ML estimates for possibly hypothetical materials (not simulated directly)

We ran ML-HSE06 on interstitial Zn in Zn2HfO4 (P4122) (remark: further charges may be stable) and found that its transition level ε(0/+) measured from the VBM is 4.05 eV.